Surrogate-model predictions

Calculations on a monoclinic NbSe$_3$ (001)/tetragonal Ba$_3$SiO$_5$ (001) junction with surrogate r2SCAN+rVV10 (remark: this method failed a lab check: work of separation) yield an interface separation energy of 0.64 J/m^2.

With surrogate r2SCAN+rVV10, we obtain for a hexagonal Ru$_2$B$_3$ (10$\bar{1}$2)/hexagonal InGaO$_3$ (0001) junction (remark: this method failed a lab check: work of separation) an interface separation energy of 2.28 J/m^2.

With surrogate r2SCAN+rVV10, we obtain for an orthorhombic CrB (010)/cubic SrTe (100) junction (remark: this method failed a lab check: work of separation) an interface separation energy of 1.28 J/m^2.

Calculations on a cubic Na (100)/cubic La (100) junction with surrogate r2SCAN+rVV10 yield an interface separation energy of 0.69 J/m^2.

Calculations on an orthorhombic AuSn$_4$ (010)/hexagonal HfB$_2$ (0001) junction with surrogate r2SCAN+rVV10 yield an interface separation energy of 3.32 J/m^2.

Calculations on a trigonal Zr$_5$Te$_6$ (10$\bar{1}$0)/orthorhombic MoGe$_2$ (001) junction with surrogate r2SCAN+rVV10 yield an interface separation energy of 2.16 J/m^2.

With surrogate r2SCAN+rVV10, we obtain for a tetragonal Nb$_3$B$_2$ (111)/cubic Ge (111) junction (remark: this method failed a lab check: work of separation) an interface separation energy of 3.03 J/m^2.

Calculations on a cubic LuMg (111)/tetragonal Pa (101) junction with surrogate r2SCAN+rVV10 yield an interface separation energy of 3.17 J/m^2.

With surrogate r2SCAN+rVV10, we obtain for a cubic BaMoO$_3$ (111)/orthorhombic BaBr$_2$ (001) junction (remark: this method failed a lab check: work of separation) an interface separation energy of 0.94 J/m^2.

Calculations on a cubic ErAuSn (110)/cubic TlCl (110) junction with surrogate r2SCAN+rVV10 yield an interface separation energy of 1.19 J/m^2.

Calculations on a cubic Mo$_3$Si (100)/cubic MgPd (110) junction with surrogate r2SCAN+rVV10 yield an interface separation energy of 2.82 J/m^2.

Calculations on a hexagonal Be (10$\bar{1}$1)/tetragonal TlInTe$_2$ (110) junction with surrogate r2SCAN+rVV10 (remark: this method failed a lab check: work of separation) yield an interface separation energy of 0.98 J/m^2.

With surrogate r2SCAN+rVV10, we obtain for an orthorhombic YAlO$_3$ (100)/cubic BN (110) junction an interface separation energy of 1.98 J/m^2.

With surrogate r2SCAN+rVV10, we obtain for a cubic La (111)/tetragonal WSi$_2$ (101) junction an interface separation energy of 3.22 J/m^2.

Calculations on a cubic GaN (110)/TiO$_2$ (100) (P4$_2$/mnm) junction with surrogate r2SCAN+rVV10 yield an interface separation energy of 0.58 J/m^2.

Calculations on I4/mmm HfH2(101) on I4/mmm NbPd3(101) with surrogate r2SCAN+rVV10 yield an interface separation energy of 2.96 J/m^2.

Calculations on Pnma Pd3B(001) on P21/c MoO2(10-1) with surrogate r2SCAN+rVV10 yield an interface separation energy of 1.28 J/m^2.

With surrogate r2SCAN+rVV10, we obtain for a cubic V (100)/hexagonal Si$_3$N$_4$ (10$\bar{1}$0) junction (remark: this method failed a lab check: work of separation) an interface separation energy of 3.86 J/m^2.

With surrogate r2SCAN+rVV10, we obtain for a cubic Ta (110)/orthorhombic Rb$_2$S$_5$ (001) junction (remark: this method failed a lab check: work of separation) an interface separation energy of 4.02 J/m^2.

Calculations on a trigonal IrGe$_4$ (10$\bar{1}$0)/cubic K$_2$O (111) junction with surrogate r2SCAN+rVV10 (remark: this method failed a lab check: work of separation) yield an interface separation energy of 0.73 J/m^2.

With surrogate r2SCAN+rVV10, we obtain for a monoclinic Ni$_5$Ge$_3$ (100)/orthorhombic Pt$_2$Ge$_3$ (100) junction an interface separation energy of 3.13 J/m^2.

With surrogate r2SCAN+rVV10, we obtain for Pnma YScO3(100) on P-4m2 AlGaAs2(112) [zincblende (110)] an interface separation energy of 1.63 J/m^2.

With surrogate r2SCAN+rVV10, we obtain for Pm-3m MgAg(100) on P21/c PrCuS2(001) (remark: this method failed a lab check: work of separation) an interface separation energy of 1.06 J/m^2.

Calculations on a monoclinic AlWO$_4$ (20$\bar{1}$)/tetragonal AgAlSe$_2$ (101) junction with surrogate r2SCAN+rVV10 yield an interface separation energy of 0.95 J/m^2.

With surrogate r2SCAN+rVV10, we obtain for Pnma ZrPtGe(001) on P21212 Pd7Se4(010) an interface separation energy of 2.82 J/m^2.

With surrogate r2SCAN+rVV10, we obtain for an orthorhombic CoB (001)/rhombohedral Ba$_3$Nb$_2$O$_8$ (01$\bar{1}$2) junction (remark: this method failed a lab check: work of separation) an interface separation energy of 0.97 J/m^2.

With surrogate r2SCAN+rVV10, we obtain for a cubic NiMnSb (100)/cubic Mg$_3$NF$_3$ (100) junction (remark: this method failed a lab check: work of separation) an interface separation energy of 1.95 J/m^2.

Calculations on a rhombohedral BaTiO$_3$ (11$\bar{2}$0)/orthorhombic La$_2$TiO$_5$ (001) junction with surrogate r2SCAN+rVV10 yield an interface separation energy of 1.48 J/m^2.

Calculations on a monoclinic Ta$_2$Te$_3$ (20$\bar{1}$)/rhombohedral PtTe (0001) junction with surrogate r2SCAN+rVV10 yield an interface separation energy of 0.35 J/m^2.

Calculations on a hexagonal AlB$_2$ (10$\bar{1}$1)/tetragonal SrGa$_4$ (101) junction with surrogate r2SCAN+rVV10 yield an interface separation energy of 1.78 J/m^2.

With surrogate r2SCAN+rVV10, we obtain for a cubic YbHg (110)/cubic Cu (110) junction an interface separation energy of 2.75 J/m^2.

With surrogate r2SCAN+rVV10, we obtain for a cubic LaNi$_2$ (110)/cubic Rh (111) junction an interface separation energy of 4.03 J/m^2.